# Values estimated by a neural network for real and hypothetical materials

[ML-r²SCAN+rVV10] P-421m AgYTe2(100) on I-4 InPS4(100) (remark: this method failed a lab check): work of separation per unit area = 0.48 J/m2
[ML-r²SCAN+rVV10 with HSE06 band edges] ML GaTe/Rh(111) interface (remark: this method failed a lab check): φ_Bn = 0.87 eV
[ML-r²SCAN+rVV10] amorphous Si43V39B18 oxide (remark: a learned potential made the glass): gravimetric density = 2.81 g/cm3
[ML-r2SCAN meta-GGA] La3Sn7 on GaN(0001): interface energy = 0.96 J/m2
[ML-r2SCAN meta-GGA] Al2O3 covered by largely disordered LaSr (remark: a learned potential made the glass; this method failed a lab check): EWF = 3.20 eV
[ML-r²SCAN+rVV10] DyPoBr (space group #59): effective mass of holes = 0.38 m_e
[ML-r2SCAN meta-GGA] Ag3Y2PuSe6 (space group #1): electron band mass = 15.9 m_e
[ML-RPBE] NiIr(001) slab (space group #123): energy of nitrogen adsorption with the revised Perdew–Burke–Ernzerhof (RPBE) functional = -0.50 eV
[ML-r²SCAN+rVV10 with HSE06 band edges] Fdd2 Ba3P4(110) on Fm-3m CsF(100): VBO (film relative to the substrate) = 4.92 eV
[ML-r²SCAN with HSE06 band edges] IrSn2 contact to Si(111), with Te segregated at the interface (remark: this method failed a lab check): φ_Bn = 0.47 eV
[ML-r2SCAN meta-GGA] ZrPtSn (space group #216): electron band mass = 0.86 m_e
[ML-r²SCAN+rVV10] monolayer TiS3 on Al(111): unrelaxed W_sep = 1.41 J/m2
[ML-r²SCAN+rVV10] amorphous Al52Hf36C12 oxynitride with 50% N (remark: a learned potential made the glass): Young's modulus E = 168 GPa
[ML-r2SCAN meta-GGA] Lu3NbZnB6Ir10 (space group P31m): incompressibility = 252 GPa
[ML-r²SCAN+rVV10] BL SnF4 (remark: this method failed a lab check): separation energy per unit area = 0.472 J/m2
[ML-r²SCAN with HSE06 band edges] RuSb contact to 6H-SiC(000-1) (remark: this method failed a lab check): φ_Bn = 1.29 eV
[ML-r2SCAN meta-GGA] Sn2Sb2O5 (space group #36), neutral oxygen vacancy, O-rich: formation energy E_f = 3.24 eV
[ML-r2SCAN meta-GGA] UCo3Si2 (space group C2/m): predicted E_gap = 0.00 eV
[ML-HSE06 + SOC] In0.5Ga0.5Sb/Al0.9375Ga0.0625Sb grown on InAs(001) (remark: this method failed a lab check): CBO (second layer relative to the first layer) = 0.50 eV
[ML-HSE06 + SOC] AlAs0.4375Sb0.5625/In0.5Al0.1875Ga0.3125As grown on InP(110) (remark: this method failed a lab check): VBO (first layer relative to the second layer) = 0.17 eV
[ML-r2SCAN meta-GGA] Al2Co3Bi2B4O16 (space group #55), at 300 K: lattice thermal conductivity without isotope scattering = 5.7 W/m-K
[ML-r²SCAN with HSE06's shift] a-Ta–W–O (24.4 at.% Ta, 3.6 at.% W and 71.9 at.% O) (remark: a learned potential made the glass; this method failed a lab check): predicted Tauc optical gap = 4.34 eV
[ML-r²SCAN with HSE06 band edges] CrB contact to GaAs(100) (remark: this method failed a lab check): φ_Bn = 0.63 eV
[ML-r2SCAN meta-GGA] a-Y–Hf–O (33.9 at.% Y, 5.1 at.% Hf and 61 at.% O) (remark: a learned potential made the glass): low-frequency dielectric constant = 18.8